Surrogate-model predictions

We ran surrogate HSE06 on Li at a site normally held by Ga adjacent to Nb occupying one Ga site in wurtzite GaN in P63mc and found that its binding energy (positive if they attract) (Li_Ga(-2) + Nb_Ga(+2) → Li_Ga–Nb_Ga(0)) is 2.25 eV.